Estimates, from a fitted model

# ML-estimated band gap [eV]; ML-estimated volume per atom [Å³]
Cu2H42C18Br9N3 = 2.12, 11.4
Al0.22Cd0.55Sb0.45Te0.78 = 0.96, 31
H1.94F0.06 = 13.23, 12.1
Eu0.95Sr0.05Se = 2.15, 30
TlZnInTe3 = 1.20, 31
Ag3SeBr0.5I0.5 = 0.90, 24
Bi1.4Sc0.6Se3 = 0.53, 27
Cu2.25Ag0.75SbS4 = 0.96, 21
Ni2IN (R-3m) = 1.15, 16.3
Ba3B1.85Sb0.15S6 = 2.97, 26
P0.9Sb0.1 = 0.57, 21
Ag2CdTe2O6 = 3.17, 15.3
ErCsGeS4 = 3.19, 27
Zr0.2Ge0.8PdS3 = 1.81, 22
AuRb3Se2 = 2.32, 39
PdZnDy2O6 = 2.02, 11.6
Ga0.8In0.2P = 2.24, 21
BaZrV2S0.8O7.2 = 2.50, 16.3
Ba2RbGeClO4 (P21/c) = 5.00, 20
CuN2.99Br0.01 = 4.00, 13.3
NaSbSO = 2.14, 20
Sb5.7Bi0.3S4PbO20 = 3.63, 15.1
MgSe0.4Te0.6 = 3.38, 30
CoH0.15Li0.099N0.011O2.05 = 1.24, 10.7